Surrogate-model predictions

formula; theory; remark; work of separation [J/m2]
film of Pm-3m ZrRh3(111) on I4/mcm Ta2Ni(110); ML-r²SCAN+rVV10; -; 5.53
film of Fd-3m LiGa(111) on R-3m PtTe(0001); ML-r²SCAN+rVV10; -; 0.83
film of Pnma TiB(001) on Pm-3m NdCd(100); ML-r²SCAN+rVV10; -; 3.19
Ca(111)/ZrN(110) stack; ML-r²SCAN+rVV10; this method has passed no lab check, and failed one on pairs that react; 2.45
film of Pm-3m YAg(111) on I-42d CdSnAs2(110); ML-r²SCAN+rVV10; this method failed a lab check: work of separation; 2.63
P21/c Pb2O3(100) on F-43m AlAs(110); ML-r²SCAN+rVV10; -; 1.61
Fm-3m SrF2(111) on Fm-3m KI(110); ML-r²SCAN+rVV10; -; 0.25
film of Fd-3m LuIr2(110) on Pnma Ru2Si(010); ML-r²SCAN+rVV10; -; 4.57
Pnma PtGe(001) on P6/mmm LaGa2(0001); ML-r²SCAN+rVV10; -; 2.69
Imm2 Cu2GeTe3(101) on Pnma TiB(101); ML-r²SCAN+rVV10; -; 3.43
film of P2_1/m Ir4Si5(001) on P6_3mc CdBr2(0001) [4H polytype]; ML-r²SCAN+rVV10; this method failed a lab check: work of separation; 0.25
film of Fm-3m Ag(110) on Pbcn V2C(010); ML-r²SCAN+rVV10; -; 2.52
film of I4/mmm Pt2Si(101) on I4/mcm Zr2Ni(101); ML-r²SCAN+rVV10; -; 3.72
film of P6_222 TaGe2(10-11) on I4/mmm NbGa3(112); ML-r²SCAN+rVV10; -; 2.5
film of F-43m InSb(110) on I4_1/amd ScVO4(101); ML-r²SCAN+rVV10; -; 0.45
film of Pm-3m YbIn(110) on P6_3mc GaN(11-20); ML-r²SCAN+rVV10; this method failed a lab check: work of separation; 1.7
film of Pnnm Zr2Se(110) on C2/m Hf2Te(100); ML-r²SCAN+rVV10; -; 2.16
film of P2/c LuTaO4(010) on R-3m RbLuO2(10-14); ML-r²SCAN+rVV10; -; 0.93
P6/mmm NbB2(0001) on R-3m KLaTe2(0001); ML-r²SCAN+rVV10; this method failed a lab check: work of separation; 0.5
film of P6_3/mmc AlTi4N3(0001) on P-3m1 CaMg2N2(0001); ML-r²SCAN+rVV10; this method failed a lab check: work of separation; 1.24
Pbcn W2C(101) on P-3m1 Pr2O2S(0001); ML-r²SCAN+rVV10; this method failed a lab check: work of separation; 2.06
Pmmn Cu3Al(001) on Im-3m Cr(100); ML-r²SCAN+rVV10; -; 3.03
Ir(111) on Ti-ended Ti3SiC2(0001) (312 MAX structure); ML-r²SCAN+rVV10; this method has passed no lab check, and failed one on pairs that react; 6.11
film of Fm-3m Ca(111) on P4/mmm TiAl(001); ML-r²SCAN+rVV10; -; 1.94
film of Cmcm Hf3AlN(021) on Pnma Pt2Ge3(201); ML-r²SCAN+rVV10; -; 3.46
film of Pmmn RuB2(001) on P4/mbm Hf3Ge2(100); ML-r²SCAN+rVV10; -; 4.12
film of Fm-3m TaC(100) on Pnnm RuSb2(110); ML-r²SCAN+rVV10; this method failed a lab check: work of separation; 1.09
film of R-3c Ni3C(10-14) on Fm-3m Au(110); ML-r²SCAN+rVV10; -; 3.29
film of Fm-3m Rh(100) on Pm-3m NbIr3(111); ML-r²SCAN+rVV10; -; 5.32
film of C2/m Nb6C5(110) on Fd-3m LaRh2(100); ML-r²SCAN+rVV10; -; 3.63
C2/m TiO(201) on Im-3m Na(100); ML-r²SCAN+rVV10; -; 1.06
Pm-3m NbO(100) on P4/nmm LaOF(101); ML-r²SCAN+rVV10; this method failed a lab check: work of separation; 1.1